Surrogate-model predictions

{"formula": "m-HfO2", "case": "P substituting for Hf paired with a single Sc atom replacing Hf at nearest-neighbour distance", "xc": "ML-predicted HSE06", "pair binding energy for a Fermi level at the conduction band's bottom [eV]": -0.38}
{"formula": "zinc-blende GaAs", "case": "one As atom in place of a host Ga atom paired with one Mo atom in place of a host Ga atom at nearest-neighbour distance", "xc": "ML-predicted HSE06", "remark": "shallow levels aren't counted", "thermodynamic +2/+1 level above the valence band [eV]": 0.35}
{"formula": "SiC", "sg": "P63mc", "case": "Ti on interstitial sites, q = +4, 4H", "xc": "estimated r2SCAN", "kinetic barrier to long-range diffusion [eV]": 2.23}
{"formula": "monoclinic ZrO2", "sg": "P21/c", "case": "1NN complex of the Zr_O substitutional defect with Al substituting for Zr", "xc": "ML-estimated HSE06", "complex binding energy, Al_Zr(-1) + Zr_O(+2) → Al_Zr–Zr_O(+1) [eV]": 2.51}
{"formula": "Al2O3", "sg": "C2/m", "case": "Si migration by the interstitial mechanism, θ-phase, charge +2", "xc": "ML-predicted r2SCAN", "hopping barrier for long-range diffusion [eV]": 0.94}
{"formula": "bixbyite In2O3", "sg": "Ia-3", "case": "nitrogen in place of one oxygen atom next to substitutional sodium on the indium sublattice", "xc": "surrogate HSE06", "pair binding energy at total charge 0 [eV]": 2.36}
{"formula": "low quartz (SiO2)", "case": "Cu_i-Li_i complex", "xc": "ML-HSE06", "reaction energy gain for Cu_i(+2) + Li_i(+1) → Cu_i–Li_i(+3) [eV]": -1.48}
{"formula": "GaN", "case": "W_Ga with a neighbouring V_Ga, q = -3, wurtzite", "xc": "surrogate HSE06", "energy barrier for diffusion (excluding formation) [eV]": 2.53}
{"formula": "beta-Ga2O3", "sg": "C2/m", "case": "1NN complex of a single In atom replacing Ga with the K-on-Ga substitution", "xc": "ML-estimated HSE06", "binding energy of the pair in charge state -1 [eV]": 0.04}
{"formula": "quartz-type GeO2", "case": "Lu substituting for Ge and S on the O sublattice side by side", "xc": "surrogate HSE06", "remark": "shallow levels aren't counted", "transition level for +4/+3 relative to the VBM [eV]": 0.32}
{"formula": "wurtzite AlN", "case": "interstitial Ti with charge +3", "xc": "ML-predicted HSE06", "energy barrier for diffusion (excluding formation) [eV]": 2.03}